At the ML-r2SCAN level, SnNbO3F [Pna21] shows an ionic permittivity of 40.3.
According to ML-r2SCAN and r2SCAN+rVV10, In2AlSb3 [I-4m2] has an ionic permittivity of 1.75.